Surrogate-model predictions

## diamond cubic Si, Zn on Si's site next to interstitial Na
ML-predicted HSE06 results
binding energy at E_F = the valence band's top: 0.43 eV

## wurtzite GaN (P63mc), O on N's site next to interstitial Co
ML-HSE06 results
energy gain upon O_N(+1) + Co_i(+1) + 2 e⁻ → O_N–Co_i(0): -0.07 eV

## hexagonal La2O3 (P-3m1), interstitial K atom paired with the La monovacancy at nearest-neighbour distance
estimated HSE06 results
neutral-state association energy: 5.65 eV

## monoclinic HfO2 (P21/c), C substituting for Hf as a nearest neighbour of the F interstitial
ML-estimated HSE06 results
remark: shallow levels aren't counted
thermodynamic charge transition level (0/-1) from the valence band: 1.38 eV

## β-SiC, one Bi atom in place of a host Si atom as a nearest neighbour of the Si vacancy
ML-HSE06 results
remark: shallow levels aren't counted
+1/0 transition level relative to the CBM (downward): 1.52 eV

## B4 ZnO, substitutional C on the O sublattice paired with substitutional Ga on the O sublattice
ML-estimated HSE06 results
binding energy (positive if they attract) (between neutral defects): 2.46 eV

## monoclinic ZrO2, complex of substitutional Re on the Zr site and a single Ti atom replacing Zr at nearest-neighbour separation
ML-estimated HSE06 results
remark: shallow levels aren't counted
-1/-2 ionization level above the VBM: 4.89 eV

## θ-Al2O3 (C2/m), 1NN complex of one Cr atom in an interstitial position with the Fe-on-Al substitution
ML-HSE06 results
energy lowering upon pairing, Fe_Al(-1) + Cr_i(0) → Fe_Al–Cr_i(-1): 1.09 eV

## BN, Be_int(+2), zinc-blende
ML-predicted r2SCAN results
long-range migration barrier: 1.54 eV

## GaSb, Lu(Ga) diffusing via V(Ga), q = +3, zinc-blende
surrogate r2SCAN results
migration energy: 1.88 eV

## Hf0.5Zr0.5O2 in hafnia's polar orthorhombic form, with Hf and Zr in alternate (001) planes, complex of an interstitial Fe atom and La occupying one Hf site at nearest-neighbour separation
ML-estimated HSE06 results
remark: shallow levels aren't counted
+1/0 level relative to the VBM: 2.72 eV

## zinc-blende GaAs (F-43m), Mg_Ga substitution paired with magnesium substituting for gallium
surrogate HSE06 results
remark: shallow levels aren't counted
ε(-1/-2) − E_V: 0.27 eV

## α-quartz SiO2, Na_Si substitution paired with interstitial Na
ML-HSE06 results
remark: shallow levels aren't counted
-1/-2 level relative to the VBM: 3.78 eV

## w-AlN, nearest-neighbour configuration of one Si atom in place of a host N atom and the S-on-N substitution
surrogate HSE06 results
remark: shallow levels aren't counted
+4/+3 thermodynamic level below the CBM: 5.17 eV

## ZnSe (F-43m), In interstitial in charge state +1, zinc-blende
estimated HSE06 results
migration barrier: 0.94 eV

## rock-salt MgO, Se on interstitial sites [-2]
surrogate r2SCAN results
migration energy: 1.99 eV

## rutile SnO2, La atom occupying a Sn site paired with a Co_i interstitial
ML-predicted HSE06 results
remark: shallow levels aren't counted
transition level above valence band (+2/+1): 0.94 eV

## C-type Y2O3, substitutional Te on the O sublattice beside Mg in place of one Y atom
ML-HSE06 results
remark: shallow levels aren't counted
E(+1/-1) − E_VBM: 2.18 eV

## diamond, complex of the K_i defect and Ga occupying one C site at nearest-neighbour separation
estimated HSE06 results
remark: shallow levels aren't counted
+1/0 level, VBM-referenced: 0.43 eV

## β-Ga2O3, As_O-Sc_Ga pair
estimated HSE06 results
binding energy (positive if they attract) (As_O(+5) + Sc_Ga(0) → As_O–Sc_Ga(+5)): 0.04 eV

## BAs (F-43m), migration of interstitial Sb, zinc-blende, charge -1
ML-predicted HSE06 results
migration barrier: 1.7 eV

## zinc-blende InP (F-43m), Cu on the In sublattice paired with the Cu interstitial at nearest-neighbour distance
surrogate HSE06 results
complex binding energy for total charge 0: 0.71 eV

## hafnon, HfSiO4, Na on Hf's site next to Y on Si's site
ML-HSE06 results
complex binding energy for total charge -3: 0.23 eV

## InGaZnO4 (P2/m), complex of lithium substituting for zinc and a silicon atom occupying an indium site, an ordered alloy
ML-predicted HSE06 results
Fermi-level-dependent binding energy at the valence band's top: 0.17 eV

## rutile GeO2, In on Ge's site next to interstitial Na
surrogate HSE06 results
binding energy for all-neutral constituents: 3.92 eV

## β-Si3N4, As on Si's site next to interstitial H
estimated HSE06 results
remark: shallow levels aren't counted
transition level above valence band (-2/-4): 5.6 eV

## cubic Sc2O3 (Ia-3), one F atom in place of a host O atom next to P at a site normally held by O
ML-predicted HSE06 results
remark: shallow levels aren't counted
transition level below conduction band (+4/+2): 3.57 eV